Estimates for ideal, clean interfaces

Nb(110) [Im-3m] on Zr5Si3(10-10) [P6_3/mcm]; estimated r2SCAN+rVV10; separation work 4.5 J/m^2
V-terminated V2AlC(0001) with a Pt(001) overlayer; estimated r2SCAN+rVV10 (remark: this method has passed no lab check, and failed one on pairs that react); ideal work of separation (W_sep) 6.11 J/m^2